None of the values below was calculated or measured; each is a machine-learned estimate of what the named method would yield. Some random noise has been added.

The neutral-pair binding energy that ML-HSE06 assigns to B occupying one Al site immediately neighbouring the As_Al substitutional defect in α-Al2O3 is about 2.0 eV.
The ML-r2SCAN+rVV10 prediction for the interfacial work of separation (both surfaces relaxed, impurity retained by the one that binds it more strongly) of B-ended Mo2B(001) (CuAl2 structure) coated with In(101), with 8.2 Mg atoms per square nanometre at the boundary (remark: this method has passed no lab check, and failed one on pairs that react) is 1.83 J/m2.
The entry for orthorhombic Si2N2O with the Sc_i defect sitting right next to the P_N substitutional defect (remark: all defects neutral) records the ML-HSE06 pairwise binding energy as 0.9 eV.
ML-HSE06 total association energy (energy released when the vacancy and all dopants come together, all species neutral) for the Ga2NV complex in germanium: 2.31 eV.
The short answer is that the ML-r2SCAN+rVV10 work of adhesion (energy per area to part the interface into relaxed surfaces, leaving the impurity where the energy is lower) for Cu(111) on corundum-type Al2O3(0001) with 3.8 atoms/nm² of N trapped beneath the film (remark: this method failed a lab check: a work of adhesion's change between two substrates) is 1.18 J/m2.
The ML-HSE06 number for the interstitial detachment energy (cost of moving the added interstitial far from the cluster, all species neutral) of an interstitial Ru atom trapped by a single N4V defect in Si is -0.4 eV.
Using ML-r2SCAN, we find that the segregation energy (dopant energy at the best interface site minus that inside the semiconductor) for Se occupying one Si site at the interface of Gd on Si(001) (remark: an idealized interface) is -4.1 eV.
Evaluating the interfacial segregation energy for the Sb-on-Si substitution at the buried interface of YB12-covered Si(110) (remark: an idealized interface) with ML-r2SCAN gives about -0.21 eV.
Estimated defect binding energy (pair and separate parts all uncharged, positive means bound) for the first-neighbour pair formed by a single Bi atom replacing C and the Be_Si substitutional defect in 4H-SiC (ML-HSE06): about 4.5 eV.
Modelling the FeGe/Ge(001) interface with an interstitial Hf atom (remark: an idealized interface) with ML-r2SCAN, one finds that the segregation energy per atom (most stable interface position minus a position inside the semiconductor) is -3.4 eV.
We report the ML-r2SCAN+rVV10 work of separation after relaxation for Tl(0001) on lithium niobate-type LiTaO3(10-10) with F at an areal density of 9.9 nm^-2 between them (remark: this method failed a lab check: a work of adhesion's change between two substrates) as about 0.8 J/m2.
Note that the ML-r2SCAN segregation energy (best interface site versus semiconductor bulk, negative values favour pile-up) for Cr at an interstitial site located at the Si(110)/CoSi boundary (remark: an idealized interface) is about -2.4 eV.
The ML-r2SCAN result for the dopant segregation energy (best interface site relative to the semiconductor interior, negative if the interface is preferred) of an extra S atom between lattice sites at the junction of amorphous SnO2 and Si(001) (remark: an idealized interface; a learned potential made the glass) is -1.8 eV.
The ML-r2SCAN relaxed interfacial work of separation for the Ta(110)/rhombohedral trifluoride-type AlF3(01-12) interface after the addition of an amount of C equivalent to 2/3 ML (remark: not checked against measurements) is 0.9 J/m².
[ML-r2SCAN] The relaxed work of separation (cost per unit area of detaching the film, with the impurity on the more favourable face) for a film of Ti(0001) on Al-ended 211 MAX-type Ti2AlC(0001) with 5.3e14 C atoms per square centimetre at the interface (remark: not checked against measurements) is about 3.0 J/m².
Note that the ML-HSE06 binding energy (energy released when two neutral defects form a neutral pair) for Fe substituting for Si and an interstitial Mn atom side by side in SiGe is about 1.9 eV.
